Estimates for ideal, clean interfaces

hexagonal molybdenum mononitride (10-10) on top of hexagonal niobium disilicide (0001)
functional: ML-predicted r2SCAN+rVV10
work of interfacial separation: 3.29 J/m^2

hexagonal technetium (10-10) on top of hexagonal BaAgP (10-10)
functional: ML-predicted r2SCAN+rVV10
remark: this method failed a lab check: work of separation
work of interfacial separation: 2.08 J/m^2

NaCl-type terbium monotelluride (100) on top of tetragonal Ta<sub>3</sub>B<sub>2</sub> (110)
functional: ML-predicted r2SCAN+rVV10
work of interfacial separation: 2.22 J/m^2

tetragonal tungsten disilicide (001) on top of rhombohedral IGZO (11-20)
functional: ML-predicted r2SCAN+rVV10
remark: this method failed a lab check: work of separation
work of interfacial separation: 2.55 J/m^2

orthorhombic V<sub>3</sub>B<sub>4</sub> (001) on top of cubic lanthanum tristannide (100)
functional: ML-predicted r2SCAN+rVV10
work of interfacial separation: 3.26 J/m^2

tetragonal molybdenum dioxide (100) on top of L-Mg<sub>2</sub>NF (101)
functional: ML-predicted r2SCAN+rVV10
remark: this method failed a lab check: work of separation
work of interfacial separation: 1.07 J/m^2

body-centered tetragonal indium (110) on top of TiSi2-type RuAl<sub>2</sub> (001)
functional: ML-predicted r2SCAN+rVV10
remark: this method failed a lab check: work of separation
work of interfacial separation: 1.93 J/m^2

orthorhombic BaPd (010) on top of rhombohedral titanium(III) oxide (11-20)
functional: ML-predicted r2SCAN+rVV10
work of interfacial separation: 0.89 J/m^2

tetragonal Mn<sub>3</sub>Ga (001) on top of cubic tantalum nitride (100)
functional: ML-predicted r2SCAN+rVV10
work of interfacial separation: 2.73 J/m^2

cubic MgAg (110) on top of fcc rhodium (111)
functional: ML-predicted r2SCAN+rVV10
work of interfacial separation: 3.48 J/m^2

face-centered cubic silver (111) on top of trigonal neodymium oxysulfide (0001)
functional: ML-predicted r2SCAN+rVV10
remark: this method failed a lab check: work of separation
work of interfacial separation: 0.8 J/m^2

hexagonal niobium nitride (10-10) on top of tetragonal V<sub>3</sub>B<sub>2</sub> (110)
functional: ML-predicted r2SCAN+rVV10
work of interfacial separation: 4.26 J/m^2

orthorhombic magnesium germanium nitride (100) on top of tetragonal barium ditelluride (112)
functional: ML-predicted r2SCAN+rVV10
work of interfacial separation: 1.06 J/m^2

P6/mmm YB2(10-10) on P42/mnm MnO2(110)
functional: ML-predicted r2SCAN+rVV10
remark: this method failed a lab check: work of separation
work of interfacial separation: 3.43 J/m^2

tetragonal zinc silicon arsenide (110) on top of rhombohedral MgAl<sub>2</sub>Se<sub>4</sub> (0001)
functional: ML-predicted r2SCAN+rVV10
work of interfacial separation: 0.18 J/m^2

fcc lead (111) on top of cubic LaNi<sub>2</sub> (111)
functional: ML-predicted r2SCAN+rVV10
work of interfacial separation: 2.04 J/m^2